Estimated by a model fitted to DFT

ML-HSE06 predicts that the nearest-neighbour configuration of S at a site normally held by As and W occupying one Ga site in zinc-blende GaAs has an energy lowering upon pairing, S_As(+1) + W_Ga(0) → S_As–W_Ga(+1) of 0.41 eV.